Crystal, Symmetry, Case, Method, Remark, Result
Zn22Si18.7O59.3 glass, -, -, ML-r2SCAN+rVV10, a learned potential made the glass, formation energy E_f -2.35 eV atom⁻¹
amorphous Al68La21Si6Ta5 oxide, -, -, ML-r²SCAN, a learned potential made the glass, energy of formation -3.27 eV atom⁻¹
Rh3Pd5Co3Fe4, Immm, (101) surface, ML-r²SCAN, -, work function φ 4.54 eV
non-crystalline SiO2-Sc2O3-TiO2 (molar ratio 91.1:4.7:4.2), -, -, ML-HSE06, a learned potential made the glass, estimated bandgap energy with band tails included 5.38 eV